Compound & Space group & Method & Estimated bandgap energy [eV] \\
\hline
ZrInFeAsSe4 & P-1, triclinic & ML-r2SCAN+rVV10 & 0.27 \\